Estimates, from a fitted model

For each compound: ML-estimated thermal conductivity [W/(cm K)]; ML-estimated average atomic volume [Å³]; ML-estimated melting point [kelvins]
As2PdRb2: 0.0091, 30.8, 951
Se3Sr: 0.0116, 26.2, 1073
Cd0.58Mn0.42Te: 0.0149, 31.9, 1170
Cd0.74Sr0.26F2 (Fm-3m): 0.0169, 13.85, 1344
Sm0.36Zr1.64Sb: 0.072, 23.0, 2203
CaCrH4O6: 0.0220, 10.68, 759
Zr0.83Ti0.17CoSb: 0.114, 18.32, 1859
Hg2S4Sn: 0.0077, 24.1, 939
KSe4Tc: 0.0128, 28.2, 862
Bi2S2Se: 0.0102, 26.5, 988
Cs3Sb1.45Bi0.55Br9: 0.00263, 38.3, 939
PRb3 (P63/mmc, hexagonal): 0.0080, 41.0, 870
CuCr1.7Sn0.3S4: 0.0185, 17.51, 1405
LaLuOSe2: 0.0178, 22.4, 1841
CoSnO: 0.100, 13.91, 1251
NbVTe5 (Cmcm): 0.0287, 26.4, 1116